Surrogate-model predictions

- P63/mmc Hf3Al3C5(0001) on P63/mmc WB2(0001): ML-estimated r2SCAN+rVV10 work of separation per unit area 3.61 J m⁻²
- Pnma NiGe(001) on Pnma ThS2(001): ML-estimated r2SCAN+rVV10 (remark: this method failed a lab check: work of separation) work of separation per unit area 1.11 J m⁻²
- hexagonal Ni3N(10-11)/hexagonal BaNiO3(10-10) interface: ML-estimated r2SCAN+rVV10 (remark: this method failed a lab check: work of separation) work of separation per unit area 1.62 J m⁻²
- TiRe(110) (Pm-3m)/MgB<sub>4</sub>(100) (Pnma) interface: ML-estimated r2SCAN+rVV10 (remark: this method failed a lab check: work of separation) work of separation per unit area 3.47 J m⁻²